{"compound": "monoclinic C2H2O4", "space_group": "P2_1/c, No. 14", "method": "ML-r2SCAN+rVV10", "enthalpy of formation [eV/atom]": -1.04}
{"compound": "orthorhombic K2 Lu1 Na1 P2 (011) surface", "space_group": "Ibam, No. 72", "method": "ML-r2SCAN+rVV10", "surface energy σ [J/m2]": 0.59}
{"compound": "amorphous P64B25Ga11", "method": "ML-DFT-r2SCAN", "remark": "a learned potential made the glass; the modulus is about 15% above a fully relaxed glass's", "modulus of elasticity [GPa]": 82}
{"compound": "SiB5C", "space_group": "C2/m", "method": "ML-DFT-r2SCAN", "hole effective mass mh* [m_e]": 0.66}
{"compound": "tetragonal Cu1 F9 Pd1 Ti2", "space_group": "I4/mmm, No. 139", "method": "ML-r2SCAN+U", "remark": "without LO-TO splitting", "top zone-centre optical mode [cm⁻¹]": 607}
{"compound": "orthorhombic Cs1 Cu1 Hf1 Se3", "space_group": "Pnma, No. 62", "method": "ML-DFT-r2SCAN", "bulk modulus [GPa]": 32.7}
{"compound": "amorphous (Al2O3)0.316(HfO2)0.289(TiO2)0.224(MgO)0.171", "method": "ML-r2SCAN with HSE06's shift", "remark": "a learned potential made the glass; this method failed a lab check", "estimated Eg (Tauc) [eV]": 4.44}
{"compound": "Ca3Mg2Al", "space_group": "P4/mmm", "method": "ML-DFT-r2SCAN", "estimated VBM–CBM gap [eV]": 0.00}